About these data: all values are estimated by a machine-learned model of the named method and are neither calculated nor measured. Some random noise has been added.

Here the binding energy (positive if they attract) (between neutral defects) for a complex of interstitial Mn and a substitutional Sr impurity at the Ga site (Mn$_{i}$–Sr$_{Ga}$) in beta-gallium oxide is given by ML-HSE as about 4.9 eV.
For Mo(110) on SrO-terminated SrTiO3(001) with B at 6.6 atoms per nm² between them (remark: not checked against measurements), we find the ML-r²SCAN work of separation (relaxed, with the impurity staying on whichever surface gives the lower energy) to be about 1.46 J m-2.
The impurity-modified work of separation obtained with ML-r²SCAN for the Pd(001)/baddeleyite-type HfO2(-111) stack with N at a coverage of 0.17 ML between the layers (remark: not checked against measurements) is about 0.6 J m-2.
The predicted E<sub>b</sub> for neutral pair from neutral constituents (positive = bound) for a W–Ag defect pair (W<sub>i</sub>–Ag<sub>i</sub>) in germanium, using ML-HSE, is 0.56 eV.
This section concerns the fluorine–titanium complex (F_{O}–Ti_{i}) in zircon-type HfSiO4, whose E_b (energy cost of separating the pair) for neutral defects in ML-HSE is -0.80 eV.
For an Al–Pt defect pair (Alᵢ–Pt_Ge) in zinc-blende SiGe (long-range-ordered alloy), the complex binding energy (energy cost of separating the pair) for neutral pair from neutral constituents at the ML-HSE level of theory is 2.42 eV.
According to ML-r2SCAN+rVV10, the relaxed work of adhesion for the Ag(111)/corundum-type Al2O3(0001) stack with 3.7e14 N atoms per square centimetre between the layers (remark: this method failed a lab check: a work of adhesion's change between two substrates) equals 0.53 J m-2.
For reference, the ML-r²SCAN separation energy per unit area (after relaxation, impurity kept on the side that minimizes the energy) for the CoAl(110)/Al-terminated AlB2(0001) stack with 3.5 N atoms per square nanometre between the layers (remark: not checked against measurements) is about 2.40 J m-2.
Based on ML-r²SCAN, the interfacial work of separation (both surfaces relaxed, impurity retained by the one that binds it more strongly) for a layer of Ta(110) on a substrate of corundum-type Al2O3(11-20) with C at a dose of 1.1e15 cm^-2 sandwiched between them (remark: not checked against measurements) is estimated at about 1.2 J m-2.
The short answer is that the ML-r²SCAN interface segregation energy (referenced to the dopant inside the semiconductor, negative if the best interface site attracts it) for a single N atom replacing Si at the boundary between Si(001) and a film of Nb3Ge (A15) (remark: an idealized interface) is -3.1 eV.
With ML-HSE, the interstitial binding energy (relative to the existing neutral cluster and a distant neutral interstitial, positive if bound) for an extra Nb atom between lattice sites held at the vacancy-dopant cluster In2V in diamond cubic silicon is 1.78 eV.
